In place of calculations or measurements, all entries below give a machine-learned model's estimate of what the named method would yield. Some random noise has been added.

For reference, the ML-estimated r2SCAN+rVV10 relaxed separation work (lower of the values for leaving the impurity on the film or on the substrate) for Ce(111) on TiSi2(111) (C54 structure) with a sheet density of 1.0e15 B atoms per cm² trapped beneath the film (remark: this method has passed no lab check, and failed one on pairs that react) is 2.82 J/m2.
Applied to an extra Na atom between lattice sites at the interface between ScPd2Ga and Si(001) (remark: an idealized interface), ML-estimated r2SCAN gives the segregation energy (dopant energy at the best interface site minus that inside the semiconductor) as about -1.72 eV.
The table lists the ML-estimated HSE06 association energy (energy released on pairing, with all species neutral) for W on the Sc sublattice with Ge at a site normally held by Sc as its nearest neighbour in Sc2O3 (Ia-3) as about 0.67 eV.
Method: ML-estimated r2SCAN; property: dopant segregation energy (best interface site relative to the semiconductor interior, negative if the interface is preferred); structure: a substitutional As atom at the buried interface of ZrGe2-covered Si(001) (remark: an idealized interface); value: about -0.93 eV.
Going by ML-estimated r2SCAN, the interface segregation energy (lowest-energy interface site minus semiconductor bulk site) for Al at an interstitial site placed at the LaGe (relaxed from COD 7222537)-on-SiGe(001) interface (remark: an idealized interface) should be -3.2 eV.
Modelling the 1NN complex of one Nb atom in place of a host B atom with an empty As lattice site in zinc-blende BAs with ML-estimated HSE06, one finds that the binding energy (energy released when two neutral defects form a neutral pair) is 4.2 eV.
We report the ML-estimated HSE06 pair binding strength (energy by which the neutral pair lies below its separate neutral constituents) for a single Se atom replacing Si paired with the Sb-on-Si substitution at nearest-neighbour distance in SiGe as about 0.4 eV.
For a single C interstitial at the boundary between Si(110) and a film of Zr5Ge3 (remark: an idealized interface), the interfacial dopant segregation energy expected from ML-estimated r2SCAN is -2.5 eV.
Result for P occupying one Ge site located at the Ge(111)/Tl boundary (remark: an idealized interface), ML-estimated r2SCAN level, dopant segregation energy (best interface site relative to the semiconductor interior, negative if the interface is preferred): -1.1 eV.
